Rough figures, taken from calculations and perturbed at random

Within approximate HSE06, Sr in place of one Hf atom beside Al in place of one Hf atom in monoclinic HfO2 (remark: the host may rearrange around Al_Hf–Sr_Hf(0); the host may rearrange around Sr_Hf(0)) is found to have a binding energy, neutral complex from neutral partners of 1.22 eV.
Within approximate HSE06, the first-neighbour pair formed by H at an interstitial site and an interstitial N atom in 4H-SiC (P63mc) (remark: N_i can rearrange into a lower defect) is found to have a binding energy with pair and constituents neutral of 4.09 eV.